crystal & symmetry & theory & net magnetic moment μ [μ_B/atom] \\
\hline
Al₂Ca₃Sb₄ & No. 5 & ML-r2SCAN+rVV10 & 0.000 \\
Au₁₀Hg₃GaMn₂ & No. 139 & ML-DFT (r2SCAN) & 0.001 \\
V₂BeO₆ & No. 60 & ML-DFT (r2SCAN) & 0.000 \\
GeAgCrTe₃ & No. 11 & ML-r2SCAN+rVV10 & 0.023 \\
Al₉Ir₃Hf₂ & No. 63 & ML-DFT (r2SCAN) & 0.000 \\
CrMgZnSe₃ & No. 156 & ML-r2SCAN+rVV10 & 0.635 \\
Ag₂Sc₅ & No. 15 & ML-DFT (r2SCAN) & 0.003 \\
Al₁₅Mn₃Zr₄Y₆Si₂ & No. 5 & ML-DFT (r2SCAN) & 0.000 \\